Estimates, from a fitted model

For each compound: ML-estimated optical dielectric constant; ML-estimated point of fusion [K]; ML-estimated shear modulus [GPa]; ML-estimated volume per atom [Å³]
NaFe2O5 | 5.9 1100 37 11.55
Al3Ga3MnO10 | 3.04 1900 71 11.10
SrNdAlO4 (I4/mmm) | 3.89 2100 90 12.48
Na2PdO2 | 4.16 1300 33 13.22
Sr0.44Co0.56O | 4.27 1700 44 13.81
Sc2Zn3As2P2 | 12.4 1600 46 19.07
Sn0.8Ge0.2Cl2 | 4.48 490 9 27.4
Ag0.95Au0.05CrSe2 | 11.5 1200 22 20.7
BaSm2MnSe5 | 7.5 1600 28 26.3
Ba2YPO6 | 3.63 2200 77 13.97
Zn7SbO12 | 3.81 1600 51 11.22
VN2O4 (C2/c) | 3.75 500 13 13.50
Ba2Sr2Fe12O22 | 4.55 1700 46 13.57
Zn0.96Fe0.04S (P63mc) | 5.3 1800 32 19.81
Bi(PrO2)3 | 4.78 1900 45 16.40
KF0.75Cl0.25 | 1.97 1100 14 22.3
SbSeCl | 8.3 660 12 26.8
Zn0.6Cd0.4Se | 6.1 1500 22 24.8
Al0.74In0.26N | 4.61 2300 100 11.56
TlCl3 (thallium trichloride) | 3.59 440 6.1 28.7
NaFe2Rh3O8 | 6.7 1500 58 10.81
Hf0.8Tb0.2O1.9 | 4.27 2600 100 12.18
SmGa2F9 | 2.06 1100 32 13.75